Q: What does ML-r2SCAN give for ThW2O8(11-20) surface (space group P-3m1)?
A: The ionization energy is 8.26 eV.

Task: estimate the ML-r2SCAN+rVV10 result for Cs12MgSeCl6O7(011) surface (space group P21/c).
Answer: ionization energy 3.13 eV

Task: estimate the ML-r2SCAN result for Li2ZnSiTe4(102) surface (space group I-42m).
Answer: ionization energy 5.38 eV

Task: estimate the ML-r2SCAN+rVV10 result for RbKZrSe3(210) surface (space group P21/m).
Answer: ionization energy 4.50 eV

Q: What does ML-r2SCAN give for LiSiBS4(121) surface (space group I-4)?
A: The ionization energy is 6.23 eV.

Q: What does ML-r2SCAN+rVV10 give for GdVTe2O8(100) surface (space group P21/c)?
A: The ionization energy is 7.15 eV.

Q: What does ML-r2SCAN give for N2S4O2(10-1) surface (space group P-1)?
A: The ionization energy is 6.41 eV.

Q: What does ML-r2SCAN+rVV10 give for Rb2Mg2O3(0001) surface (space group R-3m)?
A: The ionization energy is 1.71 eV.